These calculated values have been blurred a little, so none is exact

| compound | space group | case | theory | remark | result |
|---|---|---|---|---|---|
| monoclinic HfO2 | - | pair made of Si replacing Hf and Ba replacing Hf (SiHf–BaHf) | approximate HSE06 | - | pairing energy for Ba_Hf (q = -2) + Si_Hf (q = 0) -> (Ba_Hf–Si_Hf) (q = -2) (energy cost of separating the pair) 1.44 eV |
| 4H-SiC | - | pair made of S replacing C and B replacing C (SC–BC) | approximate HSE06 | - | E(0/1-) - E_VBM 3.27 eV |
| alpha-quartz SiO2 | - | pair made of Mg replacing Si and Mg replacing Si (MgSi–MgSi) | approximate HSE06 | Mg_Si–Mg_Si can rearrange into a lower defect | pairing energy for Mg_Si (q = -1) + Mg_Si (q = -1) -> (Mg_Si–Mg_Si) (q = -2) (energy cost of separating the pair) 0.62 eV |
| wurtzite GaN | P63mc | Be on Ga's site next to Fe on Ga's site | approximate HSE06 | - | pairing energy for Be_Ga (q = -1) + Fe_Ga (q = -1) -> (Be_Ga–Fe_Ga) (q = -2) (energy cost of separating the pair) -0.09 eV |
| α-Al2O3 | - | C replacing O (CO) | approximate HSE06 | - | E(2+/0) - E_VBM 3.22 eV |
| InGaZnO4 | P2/m, No. 10 | pair made of the O self-interstitial and W replacing In (O_i–W_In), ordered alloy | approximate HSE06 | W_In(+3) may not be converged | pairing energy for W_In (q = +3) + O_i (q = 0) -> (W_In–O_i) (q = +3) (energy cost of separating the pair) -0.02 eV |
| hafnon (HfSiO4) | - | pair made of an O vacancy and Ti replacing Hf (VO–TiHf) | approximate HSE06 | - | E(2+/1+) - E_VBM 2.65 eV |
| wurtzite ZnO | P63mc | F on O's site next to N on O's site | approximate HSE06 | - | E(1+/0) - E_VBM 1.02 eV |
| HfZrO4 | Pc, No. 7 | pair made of Y replacing Hf and Mg replacing Hf (YHf–MgHf), ordered alloy | approximate HSE06 | Mg_Hf–Y_Hf can rearrange into a lower defect; the host may rearrange around Mg_Hf(+1); a lower state of Mg_Hf(+1) may be missing | pairing energy for Mg_Hf (q = +1) + Y_Hf (q = -1) -> (Mg_Hf–Y_Hf) (q = 0) (energy cost of separating the pair) 1.46 eV |
| β-Ga2O3 | - | Zr hopping between interstitial positions, 4+ charge state | approximate r²SCAN | In r2SCAN a form with the displaced host atom further from the guest, or the host further rearranged, lies up to 0.2 eV below the lowest compact form | migration barrier along [0 1 0] 1.7 eV |